Learned estimates of DFT results for known or invented materials (not first-principles results):

formula & symmetry & method & plasma frequency [eV] \\
\hline
MgCuBaGe & P4/nmm & ML-r²SCAN & 3.8 \\
Au$_2$Ni$_3$La & P6/mmm & ML-r²SCAN & 3.7 \\
OsReVTi & F$\bar{4}$3m & ML-r²SCAN & 3.0 \\
Pt$_2$PdZr$_6$ & P$\bar{3}$m1 & ML-r²SCAN & 3.6 \\
RhPu$_6$La$_8$C$_{13}$ & C2/m & ML-r²SCAN & 1.1 \\
SnMg$_4$B$_2$ & P$\bar{3}$m1 & ML-r²SCAN & 5.6 \\
ScCuPtHf & P4mm & ML-r²SCAN & 4.3 \\
Cu$_2$Pt$_2$Zr & C2/m & ML-r²SCAN & 4.3 \\
Au$_4$HfCa & P4/mmm & ML-r²SCAN & 4.0 \\
Fe$_4$Lu$_3$Ge$_4$ & Immm & ML-r²SCAN & 1.9 \\
IrNi$_2$Fe$_2$ & Cmcm & ML-r²SCAN & 4.2 \\
AgHfMg & P4/nmm & ML-r²SCAN & 4.5 \\
MoFe6Si & P4mm & ML-r²SCAN & 3.2 \\
Al$_2$Ir$_2$Sc & P$\bar{4}$m2 & ML-r²SCAN & 4.4 \\
Ba6NiPdAu2 & R3 & ML-r²SCAN & 1.8 \\
La4Ir3 & R-3m & ML-r²SCAN & 3.5 \\
Sn$_2$PtSr$_2$ & R3m & ML-r²SCAN & 3.0 \\
Co$_8$MnTi$_2$Hf & R3m & ML-r²SCAN & 3.0 \\
Zr$_2$Te & P4/nmm & ML-r²SCAN+rVV10 & 3.0 \\
Mo$_8$TaTi$_3$ & I4/m & ML-r²SCAN & 5.6 \\
Ag$_6$YSi$_2$ & P4/mmm & ML-r²SCAN & 5.2 \\
Zn$_5$Cu$_2$Sr & Immm & ML-r²SCAN & 6.2 \\
barium monofluoride & P4/nmm & ML-r²SCAN+rVV10 & 2.6 \\
Al$_2$Ta$_2$Ti & P4/mbm & ML-r²SCAN & 3.7 \\
Ga$_2$PdMg & P2$_1$/c & ML-r²SCAN & 4.1 \\
InAg$_2$Hf$_2$ & P4/mbm & ML-r²SCAN & 3.0 \\
Pd$_7$Mn$_3$ & C2/m & ML-r²SCAN & 3.5 \\
Ba2Ni3ZnSi4 & P-4m2 & ML-r²SCAN & 4.2 \\
Zn$_5$Ag$_6$Mg & Cmmm & ML-r²SCAN & 8.4 \\
OsEr$_2$ & Pnma & ML-r²SCAN & 2.5 \\
Au$_2$Sr$_5$Ge & I4/mcm & ML-r²SCAN & 1.9 \\
Sc$_4$SiPd$_2$Ru & R$\bar{3}$m & ML-r²SCAN & 3.7 \\